Compound & Symmetry & Case & Method & DFT-RPBE adsorption energy E_ads of H [eV] \\
\hline
LiMgSeAl3 & P3m1 & (0001) surface & ML-RPBE & 0.14 \\